Estimated by a model fitted to DFT

## Pm-3m HfRu(100) on I4/mmm Bi2O2Se(112)
estimated r2SCAN+rVV10 results
remark: this method failed a lab check: work of separation
work of separation: 3.72 J/m²

## P42/mnm TaO2(100) on Cmcm Fe3Al2Si4(021)
estimated r2SCAN+rVV10 results
work of separation: 1.81 J/m²

## Pnma TiSi(110) on Fm-3m NaBr(110)
estimated r2SCAN+rVV10 results
remark: this method failed a lab check: work of separation
work of separation: 0.53 J/m²

## NbRh₃(110) [Pm3̄m] on a Mo₂GaC(0001) [P6₃/mmc] substrate
estimated r2SCAN+rVV10 results
work of separation: 5.32 J/m²

## Ta₄AlC₃(0001) [P6₃/mmc] on a CaSe(100) [Fm3̄m] substrate
estimated r2SCAN+rVV10 results
remark: this method failed a lab check: work of separation
work of separation: 1.16 J/m²

## Pm-3n Mo3Ge(111) on Fd-3m ZnAl2S4(111)
estimated r2SCAN+rVV10 results
remark: this method failed a lab check: work of separation
work of separation: 2.6 J/m²

## Au(001) on Y-ended YB2(0001) (aluminium diboride structure)
estimated r2SCAN+rVV10 results
remark: this method has passed no lab check, and failed one on pairs that react
work of separation: 3.49 J/m²

## Ta(110) [Im3̄m] on a CdSiAs₂(110) [I4̄2d] substrate
estimated r2SCAN+rVV10 results
remark: this method failed a lab check: work of separation
work of separation: 2.93 J/m²

## Nb₆C₅(110) [C2/m] on a Co₂Si(101) [Pnma] substrate
estimated r2SCAN+rVV10 results
work of separation: 4.45 J/m²

## NiS(112̄0) [R3m] on a CdS(100) [F4̄3m] substrate
estimated r2SCAN+rVV10 results
remark: this method failed a lab check: work of separation
work of separation: 0.49 J/m²

## PtCoO₂(0001) [R3̄m] on a Cu₂GeTe₃(101) [Imm2] substrate
estimated r2SCAN+rVV10 results
work of separation: 3.16 J/m²

## Pm-3m NdCd(110) on P63/mmc La(0001)
estimated r2SCAN+rVV10 results
work of separation: 1.83 J/m²

## TiAlN₂(001) [P4/mmm] [rock salt (100)] on a FeB(210) [Pnma] substrate
estimated r2SCAN+rVV10 results
work of separation: 3.03 J/m²

## C(0001) [P6₃/mmc] on an AgGaSe₂(101) [I4̄2d] substrate
estimated r2SCAN+rVV10 results
remark: this method failed a lab check: work of separation
work of separation: 0.24 J/m²

## R-3c Ni3C(01-12) on Pna21 BeSiN2(010)
estimated r2SCAN+rVV10 results
remark: this method failed a lab check: work of separation
work of separation: 2.9 J/m²

## Ga₂O₃(100) [C2/m] on a RbYS₂(112̄0) [R3̄m] substrate
estimated r2SCAN+rVV10 results
work of separation: 0.71 J/m²

## Pbcn Mo2C(101) on Fm-3m PbS(111)
estimated r2SCAN+rVV10 results
remark: this method failed a lab check: work of separation
work of separation: 2.19 J/m²

## Nb₃Sn(100) [Pm3̄n] on a TiRu(111) [Pm3̄m] substrate
estimated r2SCAN+rVV10 results
work of separation: 4.73 J/m²

## Cmcm TaB(010) on R-3m Ca2PI(0001)
estimated r2SCAN+rVV10 results
remark: this method failed a lab check: work of separation
work of separation: 0.69 J/m²

## GeO₂(100) [P4₂/mnm] on a Ba₂In₂O₅(100) [Ima2] substrate
estimated r2SCAN+rVV10 results
work of separation: 1.63 J/m²

## Sr₃SnO(110) [Pm3̄m] on a NbAs₂(001) [C2/m] substrate
estimated r2SCAN+rVV10 results
work of separation: 1.78 J/m²

## Co₂MnGe(100) [Fm3̄m] on a La₂O₂S(011̄1) [P3̄m1] substrate
estimated r2SCAN+rVV10 results
remark: this method failed a lab check: work of separation
work of separation: 1.65 J/m²

## ZnV₂O₆(101̄) [C2/m] on a RuSi(110) [P2₁3] substrate
estimated r2SCAN+rVV10 results
work of separation: 1.4 J/m²

## Fm-3m CdF2(111) on Pnma TlAgTe(001)
estimated r2SCAN+rVV10 results
work of separation: 0.34 J/m²

## Ag₂F(011̄1) [P3̄m1] on a PdTe(101̄0) [P6₃/mmc] substrate
estimated r2SCAN+rVV10 results
work of separation: 0.87 J/m²

## SrSn(001) [Cmcm] on a TiSi₂(001) [Fddd] substrate
estimated r2SCAN+rVV10 results
work of separation: 1.36 J/m²

## Pm-3m LaSn3(110) on Pm-3m LaCd(111)
estimated r2SCAN+rVV10 results
work of separation: 2.19 J/m²

## Au(001) on top of W₂C(111) (ζ-Fe2N type)
estimated r2SCAN+rVV10 results
remark: this method has passed no lab check, and failed one on pairs that react
work of separation: 3.03 J/m²

## Ta₄AlC₃(0001) [P6₃/mmc] on a V(110) [Im3̄m] substrate
estimated r2SCAN+rVV10 results
work of separation: 5.47 J/m²

## Fe₃C(010) [Pnma] on a Ga₂O₃(101̄1) [R3̄c] substrate
estimated r2SCAN+rVV10 results
remark: this method failed a lab check: work of separation
work of separation: 2.87 J/m²

## IrGe₄(0001) [P3₁21] on a PtCoO₂(011̄2) [R3̄m] substrate
estimated r2SCAN+rVV10 results
work of separation: 1.85 J/m²

## P6/mmm ZrB2(10-11) on Fm-3m Ir(110)
estimated r2SCAN+rVV10 results
work of separation: 5 J/m²